However they are worded, all statements below give machine-learned estimates of the named method's results, not calculations or measurements. Some random noise has been added.

With exchange and correlation described by ML-estimated r²SCAN, the impurity-modified work of separation for the Bi(0001)-on-Ti-terminated TiB2(0001) interface carrying 7.9 atoms of chlorine per square nanometre (remark: not checked against measurements) is 0.1 J m⁻².
Checked the ML-estimated HSE06 binding energy (positive if they attract) (between neutral defects) for Cd on Si's site next to interstitial S in diamond cubic Si (Fd-3m) and got about 1.49 eV.
ML-estimated r2SCAN+rVV10 predicts the interfacial work of separation (both surfaces relaxed, impurity retained by the one that binds it more strongly) for Ir(111)/PtCoO2(01-12) with a sheet density of 7.2e14 aluminum atoms per cm² between film and substrate (remark: this method has passed no lab check, and failed one on pairs that react) to be 3.02 J m⁻².
For the relaxed work of separation for NiAl(110) on ε-TaN-type TaN(11-20) with 2.9e14 fluorine atoms per square centimetre where the two meet (remark: not checked against measurements), the ML-estimated r²SCAN value is 0.59 J m⁻².
The relaxed interfacial work of separation that ML-estimated r²SCAN assigns to TiN(001) bonded to YTaO4(010) with magnesium at an areal density of 7.5 nm^-2 in between (remark: not checked against measurements) is 0.8 J m⁻².
In ML-estimated r2SCAN+rVV10, the relaxed work of separation (cost per unit area of detaching the film, with the impurity on the more favourable face) associated with Zr-terminated CaZrO3(010) covered first with 6.2 oxygen atoms per square nanometre and then with Ru(0001) (remark: this method failed a lab check: a work of adhesion's change between two substrates) is about 1.20 J m⁻².
Note that the ML-estimated HSE06 association energy (neutral pair from neutral constituents, > 0 is attractive) for Li on Ge's site next to interstitial Ni in zinc-blende SiGe (F-43m, an ordered alloy) is about 3.4 eV.
Evaluating the binding energy (positive if they attract) (between neutral defects) for the B<sub>Ge</sub>-Co<sub>Ge</sub> associate in Ge with ML-estimated HSE06 gives -0.02 eV.
With exchange and correlation described by ML-estimated HSE06, the E_bind (neutral pair from neutral constituents, energy released on pairing) for the Fe_Ge–Se_Ge center in α-germanium is 2.0 eV.
In ML-estimated HSE06, the binding energy E_b (neutral defects, energy released on pairing) associated with the Au_i-Sn_Ge complex in diamond-cubic Ge is 0.38 eV.
Applied to an Ag–Ti defect pair (Ag_i–Ti_Ga) in zinc-blende gallium(III) arsenide, ML-estimated HSE06 gives the binding energy (positive if they attract) (between neutral defects) as about 1.2 eV.
